Estimated by a model fitted to DFT

Crystal  Functional  Remark  Result
Hf2Ge(101) [I4/mcm] on top of VH2(111) [Fm-3m]  ML-estimated r2SCAN+rVV10  -  ideal work of separation (W_sep) 2.38 J m⁻²
TmMg(100) [Pm-3m] on top of LaTaO4(001) [P2_1/c]  ML-estimated r2SCAN+rVV10  this method failed a lab check: work of separation  ideal work of separation (W_sep) 1.72 J m⁻²
Y2C(10-14) [R-3m] on top of Ga(100) [Cmce]  ML-estimated r2SCAN+rVV10  -  ideal work of separation (W_sep) 2.14 J m⁻²
CaNb2O6(100) [Pbcn] on top of Ba3SiO5(110) [I4/mcm]  ML-estimated r2SCAN+rVV10  -  ideal work of separation (W_sep) 1.91 J m⁻²
BaNbO3(110) [Pm-3m] on top of SrCN2(11-20) [R-3m]  ML-estimated r2SCAN+rVV10  this method failed a lab check: work of separation  ideal work of separation (W_sep) 1.22 J m⁻²
Fm-3m SnTe(110) on P-3m1 SnS2(0001)  ML-estimated r2SCAN+rVV10  -  ideal work of separation (W_sep) 0.3 J m⁻²
NiMnSb(110) [F-43m] on top of CoSi2(110) [Fm-3m]  ML-estimated r2SCAN+rVV10  -  ideal work of separation (W_sep) 2.8 J m⁻²
Pa-3 PdAs2(100) on R-3m HgIn(10-14)  ML-estimated r2SCAN+rVV10  -  ideal work of separation (W_sep) 1.36 J m⁻²
Be(0001)/BaF2(111) stack  ML-estimated r2SCAN+rVV10  this method failed a lab check: a work of adhesion's change between two substrates  separation work 0.56 J m⁻²
PrCd(100) [Pm-3m] on top of Ir2P(100) [Fm-3m]  ML-estimated r2SCAN+rVV10  -  ideal work of separation (W_sep) 4.74 J m⁻²
MgAl2C2(0001) [P-3m1] on top of CeO2(111) [Fm-3m]  ML-estimated r2SCAN+rVV10  -  ideal work of separation (W_sep) 1.48 J m⁻²
CuPd(110)/Ni2B(101) stack  ML-estimated r2SCAN+rVV10  this method has passed no lab check, and failed one on pairs that react  separation work 3.84 J m⁻²
P-3m1 Ti2O(01-11) on Pm-3m YAg(110)  ML-estimated r2SCAN+rVV10  -  ideal work of separation (W_sep) 2.15 J m⁻²
Zr3Al3C5(0001) [P6_3/mmc] on top of KZnF3(100) [Pm-3m]  ML-estimated r2SCAN+rVV10  this method failed a lab check: work of separation  ideal work of separation (W_sep) 2.05 J m⁻²
Pd3Sn(111) [Pm-3m] on top of Na(111) [Im-3m]  ML-estimated r2SCAN+rVV10  -  ideal work of separation (W_sep) 1.5 J m⁻²
LuS(100) [Fm-3m] on top of Nb3Au(100) [Pm-3n]  ML-estimated r2SCAN+rVV10  -  ideal work of separation (W_sep) 2.54 J m⁻²
Cu(100) [Fm-3m] on top of TiTc(110) [Pm-3m]  ML-estimated r2SCAN+rVV10  -  ideal work of separation (W_sep) 4.11 J m⁻²
RuB2(110) [Pmmn] on top of LaSF(001) [P4/nmm]  ML-estimated r2SCAN+rVV10  this method failed a lab check: work of separation  ideal work of separation (W_sep) 1.16 J m⁻²
Sr(0001) [P6_3/mmc] on top of CaP(10-10) [P-62m]  ML-estimated r2SCAN+rVV10  this method failed a lab check: work of separation  ideal work of separation (W_sep) 1.27 J m⁻²
P63/mmc Pt2Si3(0001) on Pn-3m SiC2N4(110)  ML-estimated r2SCAN+rVV10  this method failed a lab check: work of separation  ideal work of separation (W_sep) 0.8 J m⁻²
Zr5Te4(110) [I4/m] on top of FePt(001) [P4/mmm]  ML-estimated r2SCAN+rVV10  -  ideal work of separation (W_sep) 2.11 J m⁻²
Pt(001)/ZnTiO3(10−14) stack  ML-estimated r2SCAN+rVV10  this method failed a lab check: a work of adhesion's change between two substrates  separation work 1.3 J m⁻²
P63/mmc Zr2InN(0001) on P6/mmm LaZn5(11-21)  ML-estimated r2SCAN+rVV10  -  ideal work of separation (W_sep) 3 J m⁻²
HfRu(110) [Pm-3m] on top of WB(112) [I4_1/amd]  ML-estimated r2SCAN+rVV10  -  ideal work of separation (W_sep) 4.53 J m⁻²
ScB2(10-11) [P6/mmm] on top of Er(10-10) [P6_3/mmc]  ML-estimated r2SCAN+rVV10  -  ideal work of separation (W_sep) 2.87 J m⁻²
LaMg2(111) [Fd-3m] on top of Ti8C5(0001) [R-3m]  ML-estimated r2SCAN+rVV10  -  ideal work of separation (W_sep) 3.29 J m⁻²
Fm-3m Cu(110) on P6/mmm BaAg5(11-21)  ML-estimated r2SCAN+rVV10  -  ideal work of separation (W_sep) 2.18 J m⁻²
MoSi2(001) [I4/mmm] on top of Ba2PCl(10-14) [R-3m]  ML-estimated r2SCAN+rVV10  this method failed a lab check: work of separation  ideal work of separation (W_sep) 1.23 J m⁻²
Ta2N(0001) [P-31m] on top of Hf(0001) [P6_3/mmc]  ML-estimated r2SCAN+rVV10  -  ideal work of separation (W_sep) 5.61 J m⁻²
Nb4N5(001) [I4/m] on top of Sc3InN(100) [Pm-3m]  ML-estimated r2SCAN+rVV10  -  ideal work of separation (W_sep) 3.52 J m⁻²
ZrSe2(0001) [P-3m1] on top of Cu2ZnGeSe4(101) [I-42m]  ML-estimated r2SCAN+rVV10  -  ideal work of separation (W_sep) 0.21 J m⁻²
Au(111) on Nb2O5(100) (B-type pentoxide structure)  ML-estimated r2SCAN+rVV10  this method failed a lab check: a work of adhesion's change between two substrates  separation work 0.62 J m⁻²